Surrogate-model predictions

ML-estimated r2SCAN+rVV10 gives Li (100) with a ScPd$_{3}$ (110) overlayer an ideal work of separation (W$_{sep}$) of 2.78 J m-2.
ML-estimated r2SCAN+rVV10 gives Sr$_{4}$As$_{2}$O (110) with an Ag$_{3}$PSe$_{4}$ (010) overlayer an ideal work of separation (W$_{sep}$) of 0.71 J m-2.
ML-estimated r2SCAN+rVV10 predicts that Ti$_{2}$GaN (0001) with a FeNi$_{3}$ (111) overlayer has an ideal work of separation (W$_{sep}$) of 5.43 J m-2.
ML-estimated r2SCAN+rVV10 gives P63/mmc Zr2InN(0001) on Pm-3m SrTl(111) an ideal work of separation (W$_{sep}$) of 2.49 J m-2.
ML-estimated r2SCAN+rVV10 predicts that the CaTiO$_{3}$ (001) (orthorhombic perovskite structure)–Au (111) interface (remark: this method failed a lab check: a work of adhesion's change between two substrates) has a separation work of 0.71 J m-2.
ML-estimated r2SCAN+rVV10 predicts that TaON (111) with a BiCuS$_{2}$ (001) overlayer has an ideal work of separation (W$_{sep}$) of 0.77 J m-2.
ML-estimated r2SCAN+rVV10 gives AgAlTe$_{2}$ (110) with a Ni (100) overlayer (remark: this method failed a lab check: work of separation) an ideal work of separation (W$_{sep}$) of 1.96 J m-2.
ML-estimated r2SCAN+rVV10 gives tetragonal MoO$_{2}$ (101) with a Sr (0001) overlayer an ideal work of separation (W$_{sep}$) of 2.66 J m-2.
ML-estimated r2SCAN+rVV10 gives MnS (100) with a PdCoO$_{2}$ (0001) overlayer (remark: this method failed a lab check: work of separation) an ideal work of separation (W$_{sep}$) of 2.65 J m-2.
ML-estimated r2SCAN+rVV10 predicts that InP (110) with a Ni (110) overlayer (remark: this method failed a lab check: work of separation) has an ideal work of separation (W$_{sep}$) of 3.12 J m-2.
ML-estimated r2SCAN+rVV10 predicts that Fe (100) with a Hf$_{2}$Si (001) overlayer has an ideal work of separation (W$_{sep}$) of 5.07 J m-2.
ML-estimated r2SCAN+rVV10 predicts that P6/mmm YB2(10-10) on Fd-3m Ge(110) (remark: this method failed a lab check: work of separation) has an ideal work of separation (W$_{sep}$) of 2.61 J m-2.
ML-estimated r2SCAN+rVV10 predicts that KBrO$_{3}$ (11-20) with an Au (100) overlayer (remark: this method failed a lab check: work of separation) has an ideal work of separation (W$_{sep}$) of 0.54 J m-2.
ML-estimated r2SCAN+rVV10 gives Ni(001) on Ta2Si(112) (CuAl2 structure) (remark: this method has passed no lab check, and failed one on pairs that react) a separation work of 4.79 J m-2.
ML-estimated r2SCAN+rVV10 predicts that LaRu$_{2}$ (100) with a ThN (100) overlayer has an ideal work of separation (W$_{sep}$) of 2.68 J m-2.
ML-estimated r2SCAN+rVV10 predicts that TiAlN$_{2}$ (110) [rock salt (100)] with a MgAu (100) overlayer has an ideal work of separation (W$_{sep}$) of 1.34 J m-2.